| Crystal | Space group | Functional | Largest principal value of ωp [eV] |
|---|---|---|---|
| Ca2HfSi3 | Fmmm | ML-r2SCAN meta-GGA | 3.3 |